Surrogate-model predictions

Cmc21 Si2N2O(110) on P63/mmc LiO(0001) was studied in ML-predicted r2SCAN+rVV10, where its work per unit area to separate the interface into two free surfaces equals 1.81 J/m2.
HfRu(110) on top of Mo$_{3}$B$_{2}$(100) was studied in ML-predicted r2SCAN+rVV10, where its work per unit area to separate the interface into two free surfaces equals 4.6 J/m2.
Within ML-predicted r2SCAN+rVV10, Pmmn RuB2(110) on P-3m1 La2O2S(0001) (remark: this method failed a lab check: work of separation) is found to have a work per unit area to separate the interface into two free surfaces of 1.55 J/m2.
Within ML-predicted r2SCAN+rVV10, Pm-3n Mo3Si(100) on Pbcn W2C(111) is found to have a work per unit area to separate the interface into two free surfaces of 5.01 J/m2.
Within ML-predicted r2SCAN+rVV10, Pt$_{2}$B(0001) on top of hexagonal La(0001) is found to have a work per unit area to separate the interface into two free surfaces of 3.61 J/m2.
Within ML-predicted r2SCAN+rVV10, R-3m Ti5Al2C3(0001) on P63/mmc Zn(0001) is found to have a work per unit area to separate the interface into two free surfaces of 3.15 J/m2.
Within ML-predicted r2SCAN+rVV10, Sr$_{2}$NI(0001) on top of Ba$_{2}$ZrO$_{4}$(001) is found to have a work per unit area to separate the interface into two free surfaces of 0.19 J/m2.
Immm K2PtS2(011) on P4mm BaTiO3(100) was studied in ML-predicted r2SCAN+rVV10, where its work per unit area to separate the interface into two free surfaces equals 0.61 J/m2.
Within ML-predicted r2SCAN+rVV10, Cmcm CrB(010) on Fm-3m Cu(111) is found to have a work per unit area to separate the interface into two free surfaces of 3.58 J/m2.
Be(0001) on top of rhombohedral MoS$_{2}$(0001) was studied in ML-predicted r2SCAN+rVV10 (remark: this method failed a lab check: work of separation), where its work per unit area to separate the interface into two free surfaces equals 0.32 J/m2.
YB$_{12}$(111) on top of WB$_{2}$(0001) was studied in ML-predicted r2SCAN+rVV10, where its work per unit area to separate the interface into two free surfaces equals 8.62 J/m2.
Within ML-predicted r2SCAN+rVV10, InP(100) on top of InGaO$_{3}$(11$\bar{2}$0) is found to have a work per unit area to separate the interface into two free surfaces of 1.5 J/m2.